ML estimates for known or invented materials:

Compound & Symmetry & Case & Functional & Remark & Result \\
\hline
TiRu(111) [Pm-3m]/SnO2(100) [P42/mnm], fit 3 & - & - & ML-r2SCAN+rVV10 & this method failed a lab check & work of separation per unit area 3.93 J/m^2 \\
PbSb6S10 (02-21) & R-3m, no. 166 & - & ML-r2SCAN+rVV10 & - & E_surf 0.35 J/m^2 \\
Sc6Mg6MoAu11Sn12 & P1 & (010) surface & ML-RPBE & - & DFT (RPBE) adsorption energy for N* -0.04 eV \\
Zr3SnO7 (100) & P21/m, no. 11 & - & ML-r2SCAN meta-GGA & - & E_surf 0.49 J/m^2 \\
glassy La-Hf-Al-O-N (cation ratio La:Hf:Al = 39:38:23, N/(N+O) = 0.14) & - & - & ML-r2SCAN+rVV10 & a learned potential made the glass & dens. 6.93 g/cc \\
TiPt3/β-Ga2O3(001) & - & - & ML-r2SCAN with HSE06 band edges & this method failed a lab check & Schottky barrier Φ_n 0.38 eV \\
PdTi/amorphous HfSiO4 gate stack & - & - & ML-r2SCAN meta-GGA & a learned potential made the glass & unrelaxed work of separation 1.97 J/m^2 \\
PbGa8Ge7O28 & P1, no. 1 & - & ML-r2SCAN meta-GGA & - & G 49 GPa \\
In in Ag at 400 K & - & - & ML-r2SCAN meta-GGA & - & GB segregation free energy -0.14 eV \\
La0.5Bi0.5ScO3/PbTiO3, strained to Ba0.5Pb0.5HfO3 (001) & - & - & an ML model of a dielectric-dependent hybrid + SOC & this method failed a lab check & ΔE_v (La0.5Bi0.5ScO3 relative to PbTiO3) -0.37 eV \\
Ge/Cd0.375Mg0.625S0.125Se0.6875Te0.1875 on Zn0.5Cd0.5Se(001) & - & - & ML-HSE06 + SOC & this method failed a lab check & ΔE_v (Ge relative to Cd0.375Mg0.625S0.125Se0.6875Te0.1875) 1.59 eV \\
PdCr2O6 & Pnnm & (010) surface & ML-r2SCAN meta-GGA & - & E_surf 1.02 J/m^2 \\
AgScZr2Te6 (112) & P-31m, no. 162 & - & an ML model of the study of adsorption in HSE06+D4 (starting from r2SCAN's structures) & - & E_ads(H) from HSE06+D4 0.52 eV \\
glassy Si–Te–Se (7 at.% Si, 36 at.% Te and 57 at.% Se) & - & - & ML-r2SCAN+rVV10 & a learned potential made the glass & tensile modulus 15.3 GPa \\
CoGa3/AlGaN2(0001) & - & - & ML-r2SCAN with HSE06 band edges & this method failed a lab check & Schottky barrier Φ_n 1.72 eV \\
La2US5 & Pnma, no. 62 & - & ML-r2SCAN meta-GGA & - & CBM effective mass 1.39 m₀ \\